Rough figures, taken from calculations and perturbed at random

Compound	Symmetry	Case	Theory	Association energy for EF at the CBM (positive = bound) [eV]
monoclinic HfO₂	P2₁/c, #14	Ca_Hf–Ba_Hf pair	approximate hybrid DFT (HSE06)	-0.48